{"compound": "film of SrMg₂As₂(10-11) (P-3m1) on Sc₂O₂S(0001) (P6₃/mmc)", "method": "ML-r2SCAN+rVV10", "remark": "this method failed a lab check", "interface separation energy [J/m2]": 0.58}
{"compound": "P-3m1 Ag2BaS2(0001) on C2/c ZnSiO3(100)", "method": "ML-r2SCAN+rVV10", "remark": "this method failed a lab check", "interface separation energy [J/m2]": 1.18}
{"compound": "Fm-3m CsH(110) on R-3c Al6Ge5(10-11)", "method": "ML-r2SCAN+rVV10", "remark": "this method failed a lab check", "interface separation energy [J/m2]": 1.23}
{"compound": "film of Rh(110) (Fm-3m) on Rb₃N(10-10) (P6/mmm)", "method": "ML-r2SCAN+rVV10", "remark": "this method failed a lab check", "interface separation energy [J/m2]": 1.42}
{"compound": "P6/mmm ZrB2(10-11) on P63/m Si3N4(10-10)", "method": "ML-r2SCAN+rVV10", "remark": "this method failed a lab check", "interface separation energy [J/m2]": 2.85}
{"compound": "film of Ni₃Se₂(10-11) (R32) on V₃Sn(110) (Pm-3n)", "method": "ML-r2SCAN+rVV10", "remark": "this method failed a lab check", "interface separation energy [J/m2]": 3.82}
{"compound": "film of BP(110) (F-43m) on PbTiO₃(100) (Pm-3m)", "method": "ML-r2SCAN+rVV10", "remark": "this method failed a lab check", "interface separation energy [J/m2]": 1.11}
{"compound": "film of LuN(100) (Fm-3m) on SrBi₂O₄(100) (C2/m), fit 2", "method": "ML-r2SCAN+rVV10", "remark": "this method failed a lab check", "interface separation energy [J/m2]": 0.52}
{"compound": "film of VH₂(110) (Fm-3m) on Sr₂Nb₂O₇(010) (Cmc2₁)", "method": "ML-r2SCAN+rVV10", "remark": "this method failed a lab check", "interface separation energy [J/m2]": 1.26}
{"compound": "P6/mmm LaGa2(0001) on R-3m Ba2NF(10-14)", "method": "ML-r2SCAN+rVV10", "remark": "this method failed a lab check", "interface separation energy [J/m2]": 1.40}
{"compound": "film of Nb₃Pt(111) (Pm-3n) on MoSe₂(0001) (P6₃/mmc)", "method": "ML-r2SCAN+rVV10", "remark": "this method failed a lab check", "interface separation energy [J/m2]": 1.57}
{"compound": "film of CuSe₂(010) (Pnnm) on AgGaTe₂(101) (I-42d)", "method": "ML-r2SCAN+rVV10", "remark": "this method failed a lab check", "interface separation energy [J/m2]": 0.36}
{"compound": "Pmn21 AgCd2GaS4(010) on Cmcm Al2TiO5(011)", "method": "ML-r2SCAN+rVV10", "remark": "this method failed a lab check", "interface separation energy [J/m2]": 0.55}
{"compound": "film of ScNiBi(110) (F-43m) on Ge(100) (Fd-3m)", "method": "ML-r2SCAN+rVV10", "remark": "this method failed a lab check", "interface separation energy [J/m2]": 1.80}
{"compound": "Immm Na2PtO2(010) on Fddd TiGe2(010)", "method": "ML-r2SCAN+rVV10", "remark": "this method failed a lab check", "interface separation energy [J/m2]": 1.18}
{"compound": "Fm-3m Ag(111) on Pnma Mg2SiO4(010)", "method": "ML-r2SCAN+rVV10", "remark": "this method failed a lab check", "interface separation energy [J/m2]": 0.88}